Surrogate-model predictions

## o-HfO2 in Pca2_1, orthorhombic, substitutional B on the Hf site adjacent to substitutional P on the Hf site (B_Hf–P_Hf)
ML-estimated HSE06 results
complex binding energy (EF at the CBM, isolated defects minus complex): 0 eV

## 4H-SiC in P63mc, O on C's site next to Te on Si's site
estimated HSE06 results
complex binding energy ((O_C-Te_Si)^• from O_C^× + Te_Si^•, isolated defects minus complex): 2.32 eV